Q: What does ML-DFT-r2SCAN give for BaGaSeN [Pca21]?
A: The static dielectric constant κ is 14.